Output of a DFT surrogate for possibly hypothetical materials

1. CuMg2GaTe4 in I-42m, (102) surface: an ML model of the study of adsorption in HSE06 (starting from r²SCAN's structures) E_ads of CO (HSE06) -0.52 eV
2. RuZrSc₂ in Immm, orthorhombic, (112) facet: ML-BEEF-vdW, on RPBE's structures BEEF-vdW-computed energy of adsorption for CO -2.61 eV
3. BeZn2Se3As6 in Fdd2, (310) surface: an ML model of the study of adsorption in HSE06 (starting from r²SCAN's structures) hybrid-DFT (HSE06) adsorption energy for *H -0.05 eV
4. La3Pt20Ge6 in Fm-3m, (111) surface: ML-r²SCAN ΔE_H* (r2SCAN) -0.63 eV
5. Y₃GeN in Cmcm, orthorhombic, (131) facet: an ML model of the study of adsorption in HSE06 (starting from r²SCAN+rVV10's structures) hybrid-DFT (HSE06) adsorption energy for *S -3.69 eV
6. Sn₄Zn₁₁Al₃Gd₂Sr₆ in P6̄m2, hexagonal, (112̄2) facet: an ML model of the study of adsorption in HSE06+D4 (starting from r²SCAN's structures) adsorption energy E_ads of H₂O calculated using HSE06 with the D4 dispersion correction -0.92 eV
7. Ga₃Sc₃Sr₂Si₃O₁₉ in Pca2₁, orthorhombic, (010) facet: ML-BEEF-vdW, on RPBE's structures E_ads(H) from BEEF-vdW -0.99 eV
8. ZnLu₂Li₂IBr₉ in P1̄, triclinic, (011̄) facet: an ML model of the study of adsorption in HSE06 (starting from r²SCAN's structures) E_ads of H₂O (HSE06) -0.81 eV
9. ZrIn6IrRu5Pb4 in P-3m1, (0001) surface: an ML model of the study of adsorption in HSE06 (starting from r²SCAN's structures) E_ads of CO (HSE06) -1.55 eV
10. ThAsSe in P4/nmm, tetragonal, (001) facet: an ML model of the study of adsorption in HSE06 (starting from r²SCAN's structures) hybrid-DFT (HSE06) adsorption energy for *H 0.73 eV
11. FeVSr₂ in Pmc2₁, orthorhombic, (010) facet: an ML model of the study of adsorption in HSE06 (starting from r²SCAN's structures) hybrid-DFT (HSE06) adsorption energy for *O -2.26 eV
12. SnGa₅In in P4/mmm, tetragonal, (001) facet: an ML model of the study of adsorption in HSE06 (starting from r²SCAN's structures) hybrid-DFT (HSE06) adsorption energy for *S -0.35 eV
13. Ir₂Ho in Fd3̄m, cubic, (100) facet: ML-RPBE C adsorption energy (RPBE) 1.58 eV
14. gallium arsenide in Pa3̄, cubic, (111) facet: ML-RPBE CO adsorption energy (RPBE) -0.21 eV
15. CuTiAs₂ in P4/nmm, tetragonal, (101) facet: ML-RPBE O adsorption energy (RPBE) -0.42 eV
16. Ni2GaAs in P21/c, (001) surface: an ML model of the study of adsorption in HSE06+D4 (starting from r²SCAN's structures) energy of adsorption of oxygen from D4-corrected HSE06 0.98 eV